These calculated values have been blurred a little, so none is exact

approximate HSE06 run on WS2 [P63/mmc], P migration by the interstitial mechanism, bulk 2H, charge -1 finished: (0 0 1) in-plane migration barrier = 2.75 eV
approximate HSE06 run on SiC [F-43m], Te migration by the vacancy mechanism, 3C, on Si's site, paired with a vacancy of Si, charge +1, unpaired electrons: 1 finished: energy barrier for three-dimensional migration = 5.63 eV
approximate HSE06 run on GaN [P63mc], Zr migration by the interstitial mechanism, wurtzite, charge +2 finished: (0 0 1) in-plane migration barrier = 2.29 eV
approximate r²SCAN run on zinc-blende GaAs [F-43m, #216], Ni diffusing interstitially, charge state 0 finished: energy barrier for three-dimensional migration = 0.02 eV
approximate r²SCAN run on WC-type TaN [P-6m2, #187], diffusion of the Mg_Ta-Vac_Ta complex finished: (0 0 1) in-plane migration barrier = 3.69 eV
approximate r²SCAN run on hexagonal BN [P63/mmc, #194], Co diffusing interstitially, charge state 0, unpaired electrons: 1 finished: (0 0 1) in-plane migration barrier = 0.17 eV
approximate r²SCAN run on YOF [R-3m], Ti migration by the interstitial mechanism, rhombohedral, charge +4 (remark: r2SCAN's barrier changed by +0.55 eV from the smaller supercell to the larger, so it may not be converged in the cell's size; In r2SCAN a form with the displaced host atom further from the guest, or the host further rearranged, lies up to 0.8 eV below the lowest compact form; In r2SCAN the search met a form with two or more host atoms on other elements' sites, 3.5 eV under the path's top; The r2SCAN search in 96 sites also met a path whose top is at only about 2.0 eV) finished: (0 0 1) in-plane migration barrier = 2.72 eV
approximate HSE06 run on bixbyite In2O3 [Ia-3, #206], He diffusing interstitially, charge state 0 finished: energy barrier for three-dimensional migration = 0.48 eV
approximate r²SCAN run on diamond-cubic Si [Fd-3m, #227], Ca diffusing interstitially, charge state +2 finished: energy barrier for three-dimensional migration = 1.78 eV
approximate HSE06 run on tetragonal SnO [P4/nmm, #129], F diffusing interstitially, charge state -1 finished: (0 0 1) in-plane migration barrier = 0.28 eV
approximate HSE06 run on zinc-blende ZnS [F-43m, #216], B diffusing interstitially, charge state -1 finished: energy barrier for three-dimensional migration = 0.49 eV
approximate HSE06 run on β-Si3N4 [P63/m, #176], Cr diffusing interstitially, charge state +1, unpaired electrons: 5 finished: migration barrier along [0 0 1] = 0.48 eV
approximate HSE06 run on zircon-type HfSiO4 [I41/amd, #141], Na diffusing interstitially, charge state +1 finished: migration barrier along [0 0 1] = 0.31 eV
approximate HSE06 run on orthorhombic YF3 [Pnma, #62], Fe diffusing interstitially, charge state +3, unpaired electrons: 5 finished: migration barrier along [0 1 0] = 1.67 eV
approximate r²SCAN run on bixbyite Y2O3 [Ia-3, #206], Ru diffusing interstitially, charge state +2 (remark: At the highest saddle the closed shell isn't the lowest electronic state; If the spin changes on the way, to 2 unpaired electrons, the barrier in r2SCAN could be as low as 3.00 eV; If the spin changes on the way, to 2 unpaired electrons, the barrier in HSE06 could be as low as 3.08 eV; If the spin changes on the way, to 4 unpaired electrons, the barrier in r2SCAN in the smaller cell could be as low as 3.35 eV) finished: energy barrier for three-dimensional migration = 3.91 eV
approximate HSE06 run on ZrO2 [P21/c], F migration by the vacancy mechanism, monoclinic, on O's site, paired with a vacancy of O, charge +1 finished: (1 0 0) in-plane migration barrier = 3 eV
approximate HSE06 run on Al2O3 [R-3c], Ag migration by the interstitial mechanism, corundum, charge +2, unpaired electrons: 1 finished: energy barrier for three-dimensional migration = 1.79 eV
approximate r²SCAN run on ZnTe [F-43m], W migration by the interstitial mechanism, zinc-blende, charge 0, unpaired electrons: 4 (remark: The search reached its limit of time before it had tried every likely hop, so a lower path is likelier than usual) finished: energy barrier for three-dimensional migration = 0.19 eV
approximate HSE06 run on wurtzite AlN [P63mc, #186], C diffusing interstitially, charge state +2 finished: (0 0 1) in-plane migration barrier = 1.32 eV